Estimates, from a fitted model

For each compound: ML-estimated enthalpy of formation from the elements [eV per atom]; ML-estimated average volume per atom [Å³]; ML-estimated bulk modulus [GPa]; ML-estimated Debye characteristic temperature [K]; ML-estimated shear modulus G [GPa]
Eu3Sb15Tm10: -1.09, 28.1, 63, 210, 34.3
BrH₄Al(SeO₄)₂: -1.30, 12.56, 28, 320, 18.8
K₃Sn₂HO₆: -1.85, 15.04, 59, 350, 29.8
PuNi3-type GdCo₃: -0.20, 14.98, 120, 270, 42.8
HoBrO: -3.29, 19.86, 47, 230, 28.4
MgSb: -0.37, 27.2, 42, 250, 23.4
CsZnAsO₄: -1.88, 18.03, 34, 250, 17.7
Er2Cd17 (R-3m): -0.18, 21.7, 61, 210, 29.1
K₂In₃: -0.22, 34.4, 22, 170, 10.9
Rb₂Na₂Tl₂PbO₆: -1.29, 17.52, 50, 220, 21.6
Sn₂H₃Cl (P-3m1, No. 164): -0.15, 20.2, 11, 160, 6.4
RbBrF₄ (I4/mcm, No. 140): -1.68, 19.07, 15, 170, 7.2
Li₂Al₆: -0.12, 16.66, 61, 500, 35.6
LuCo₁.₉₅Rh₀.₀₅: -0.31, 14.98, 140, 280, 53
Na₀.₈Ag₀.₂Br: -1.57, 26.8, 22, 190, 9.8
Sr3Dy2S2F8: -3.82, 16.59, 77, 350, 41.7